Calculated results with some random noise added

crystal	space group	case	theory	remark	result
wurtzite GaN	P6₃mc, No. 186	pair made of Be replacing Ga and Sc replacing Ga (Be_Ga–Sc_Ga)	approximate HSE	-	E_bind (energy released on pairing) for Be_Ga′ + Sc_Ga× -> (Be_Ga-Sc_Ga)′ -0.03 eV
α-Al₂O₃	-	pair made of Mg replacing Al and an Al vacancy (Mg_Al–V_Al)	approximate HSE	Mg_Al–v_Al(0) can rearrange into a lower defect; Mg_Al–v_Al can rearrange into a lower defect	(0/−1) acceptor level above the valence band 1.66 eV
m-HfO₂	-	pair made of W replacing Hf and an O self-interstitial (W_Hf–Oᵢ)	approximate HSE	-	E_bind (energy released on pairing) for neutral defects 2.77 eV
2H-MoS2	P63/mmc	vacancy of S next to interstitial H	approximate HSE	-	(0/−1) acceptor level above the valence band 0.87 eV
monoclinic ZrO₂	-	pair made of C replacing O and an O vacancy (C_O–V_O)	approximate HSE	-	(−1/−2) double acceptor level above the valence band 4.88 eV
β-Si₃N₄	-	pair made of Hf replacing Si and the O interstitial (Hf_Si–Oᵢ)	approximate HSE	the host may rearrange around O_i(-2)	E_bind (energy released on pairing) for Hf_Si× + Oᵢ′′ -> (Hf_Si-Oᵢ)′′ 1.47 eV
fcc Cu	Fm3̄m, No. 225	interstitial O diffusion	approximate r²SCAN	-	E_m (3D) 0.76 eV
zinc-blende BN	F4̄3m, No. 216	diffusion of the In_B-V_B complex, 3- charge state	approximate HSE	-	E_m (3D) 3 eV
diamond-cubic Ge	Fd3̄m, No. 227	divacancy (V2) (V_Ge–V_Ge)	approximate HSE	-	(−3/−4) transition level above the valence band 0.99 eV
beta-Ga₂O₃	-	pair made of C replacing O and the Li interstitial (C_O–Liᵢ)	approximate HSE	C_O–Li_i(+5) may not be converged; the host may rearrange around C_O–Li_i(+4); the host may rearrange around C_O–Li_i(+5)	(+5/+4) transition level below the conduction band 2.38 eV
4H-SiC	P63mc	C on Si's site next to F on C's site	approximate HSE	-	(0/−1) acceptor level above the valence band 2.68 eV
zinc-blende GaAs	F4̄3m, No. 216	pair made of Cu replacing Ga and the Li interstitial (Cu_Ga–Liᵢ)	approximate HSE	-	E_bind (energy released on pairing) for Cu_Ga′′ + Liᵢ• -> (Cu_Ga-Liᵢ)′ 0.98 eV
c-Si	-	pair made of a substitutional Te dopant and a substitutional Zn dopant (Te_Si–Zn_Si)	approximate HSE	-	E_bind (energy released on pairing) for Fermi energy at the conduction band edge 1.97 eV
C	Fd3̄m, No. 227	substitutional As dopant (As_C)	approximate HSE	-	(+1/0) donor level above the valence band 5.47 eV
bixbyite In₂O₃	-	pair made of C replacing O and Ga replacing In (C_O–Ga_In)	approximate HSE	C_O–Ga_In(+6) may not be converged; C_O(+6) may not be converged	E_bind (energy released on pairing) for C_O•••••• + Ga_In× -> (C_O-Ga_In)•••••• 1.62 eV
wurtzite AlN	P63mc	Y on Al's site next to a vacancy of N	approximate HSE	-	(0/−1) acceptor level above the valence band 4.61 eV
quartz (SiO₂)	P3₂21, No. 154	pair made of P replacing Si and an O self-interstitial (P_Si–Oᵢ)	approximate HSE	-	E_bind (energy released on pairing) for P_Si• + Oᵢ× -> (P_Si-Oᵢ)• 0.05 eV
MgO	Fm-3m	Na on Mg's site next to a vacancy of Mg	approximate HSE	-	E_bind (energy released on pairing) for Na_Mg× + V_Mg• -> (Na_Mg-V_Mg)• 0.76 eV
HfZrO₄	Pc, No. 7	pair made of Al replacing Zr and Ga replacing Hf (Al_Zr–Ga_Hf), alloy in an ordered configuration	approximate HSE	-	E_bind (energy released on pairing) for Al_Zr′ + Ga_Hf′ -> (Al_Zr-Ga_Hf)′′ -0.22 eV
CuAu-I ordered InGaAs₂	-	pair made of Sn replacing In and an In vacancy (Sn_In–V_In), alloy in an ordered configuration	approximate HSE	Sn_In–v_In can rearrange into a lower defect; v_In can rearrange into a lower defect	E_bind (energy released on pairing) for Sn_In• + V_In′ -> (Sn_In-V_In)× 0.45 eV
rutile SnO₂	P4₂/mnm, No. 136	interstitial Sb diffusion, 3+ charge state	approximate HSE	-	energy barrier for migration along [1 1̄ 0] 1.18 eV
tetragonal SrTiO₃	-	Sr vacancy (V_Sr)	approximate HSE	sensitive to the host's soft mode; the perfect host can distort, which the reference lacks; the host may rearrange around v_Sr(0)	(0/−2) transition level above the valence band 0.5 eV
bcc Ta	Im3̄m, No. 229	diffusion of the Sn_Ta-V_Ta complex	approximate r²SCAN	-	E_m (3D) 0.33 eV
InGaZnO4	P2/m	Hf on In's site next to Si on Ga's site, an ordered alloy	approximate HSE	-	E_bind (energy released on pairing) for Fermi energy at mid-gap -0.08 eV
zinc-blende SiGe	F4̄3m, No. 216	pair made of P replacing Si and a Si vacancy (P_Si–V_Si), alloy in an ordered configuration	approximate HSE	P_Si–v_Si can rearrange into a lower defect; P_Si(+1) can rearrange into a lower defect	E_bind (energy released on pairing) for P_Si• + V_Si′ -> (P_Si-V_Si)× 0.33 eV
Si₂N₂O	Cmc2₁, No. 36	pair made of F replacing O and antisite O on the N sublattice (F_O–O_N)	approximate HSE	-	(0/−2) transition level above the valence band 5.07 eV
bixbyite Y₂O₃	Ia3̄, No. 206	diffusion of the Al_Y-V_Y complex, 3- charge state	approximate r²SCAN	-	E_m (3D) 2.44 eV
rhombohedral LiTaO₃	R3c, No. 161	interstitial C diffusion, 4+ charge state	approximate r²SCAN	In r2SCAN a form with the displaced host atom further from the guest, or the host further rearranged, lies up to 0.2 eV below the lowest compact form	E_m (3D) 2.12 eV